# Output of a DFT surrogate for possibly hypothetical materials (not first-principles results)

Task: estimate the ML-r²SCAN with HSE06 band edges result for substitutional bromine on the sulfur site in monoclinic NaSbP2S6 (P2_1/c, #14) (at the allowed chemical potentials that minimize its formation energy) (remark: further charges may be stable).
Answer: formation energy with Fermi level in mid gap 1.04 eV